Output of a DFT surrogate (not first-principles results)

With ML-r2SCAN, we obtain for Ge3Pd3O16 (R-3) an estimated band gap of 0.77 eV.
With an ML model of a dielectric-dependent hybrid + spin-orbit coupling, we obtain for the Sr₀.₅Pb₀.₅Hf₀.₇₅Sn₀.₂₅O₃/PbSnO₃ interface, (001) orientation, at the in-plane lattice constant of Ba₀.₅Sr₀.₅Zr₀.₇₅Sn₀.₂₅O₃ (remark: this method failed a lab check) a hole barrier from the first layer into the second of 0.11 eV.
With an ML model of a learned potential, we obtain for amorphous Y77Si23 oxide a density of 4.62 g/cm³.
With ML-r2SCAN, we obtain for SrCaFe₄Ge₂ (P6̄m2, #187) a shear modulus of 37.3 GPa.
Calculations on C₁₄H₂₂Cu₃O₁₆Se₂ (P1̄, #2) with ML-r2SCAN+rVV10 yield a shear modulus of 10.2 GPa.
Calculations on Cmc21 Rb2S3(110) on Pm-3m KHgF3(110) with ML-r2SCAN+rVV10 with HSE06 band edges yield a valence offset (film less substrate) of 1.39 eV.
With ML-r2SCAN with hybrid band edges, we obtain for the amorphous B₀.₇Ga₀.₃O₁.₅/Ge interface (remark: a learned potential made the glass; this method failed a lab check) an electron barrier of 3.07 eV.
Calculations on a (001) slab of C₆H₆AgN₃O₄ (P2₁/c, #14) with ML-r2SCAN+rVV10 yield a surface energy of 0.27 J/m2.